These notes report only estimates from a machine-learned model of what the named methods would give, not calculations or measurements. Some random noise has been added.

In ML-predicted r2SCAN, the relaxed separation energy per unit area associated with the interface between In(101) and YAlO3(100) (orthorhombic perovskite structure) containing 0.45 ML of P (remark: not checked against measurements) is 0.8 J/m².
Within the ML-predicted r2SCAN approximation, the relaxed adhesion energy (work per area to split the interface, minimized over which surface keeps the impurity) for Al3Sc(111)/Al-ended 211 MAX-type V2AlC(0001) with 6.4 atoms/nm² of F between film and substrate (remark: not checked against measurements) takes the value 0.83 J/m².
In the ML-predicted HSE06 description of the Ag adatom immediately neighbouring an added S atom on top of the layer in monolayer WSe2 (remark: all defects neutral), the defect-pair binding energy is 1.7 eV.
We consider the Ag(111)/anti-rutile-type Ti2N(101) interface after the addition of a sheet density of 4.4e14 O atoms per cm² (remark: not checked against measurements), for which the ML-predicted r2SCAN relaxed work of adhesion is about 1.1 J/m2.
For the Ir/SiGe(110) interface with an interstitial Mo atom (remark: an idealized interface), the segregation energy (negative when the best interface site is more stable than a site inside the semiconductor) expected from ML-predicted r2SCAN is -2.8 eV.
The entry for Cu(111) deposited over Zr at 8.8 atoms per nm² on ZrO2(101) (tetragonal zirconia structure) (remark: this method failed a lab check: a work of adhesion's change between two substrates) records the ML-predicted r2SCAN+rVV10 relaxed adhesion energy (work per area to split the interface, minimized over which surface keeps the impurity) as 2.7 J/m2.
For a system consisting of the Fe(110)/BaO-ended cubic perovskite-type BaTiO3(001) interface with Cl at 0.60 monolayer coverage (remark: not checked against measurements), the ML-predicted r2SCAN work of adhesion (energy per area to part the interface into relaxed surfaces, leaving the impurity where the energy is lower) is about 0.2 J/m².
The ML-predicted r2SCAN number for the minimum segregation energy (interface minus semiconductor interior, at the most favourable site) of an extra Ni atom between lattice sites at the SiGe(001) face beneath a layer of amorphous Dy2O3 (remark: an idealized interface; a learned potential made the glass) is -0.1 eV.
ML-predicted r2SCAN puts the segregation energy per atom (most stable interface position minus a position inside the semiconductor) for amorphous La0.6Sc0.4O1.5 on SiGe(001) with Zn substituting for Si at the interface (remark: an idealized interface; a learned potential made the glass) at -0.4 eV.
Here the binding energy (drop in energy from two distant neutral defects to one neutral pair) for substitutional Li on the Be site and Cl substituting for O side by side in wurtzite BeO is given by ML-predicted HSE06 as 6.9 eV.
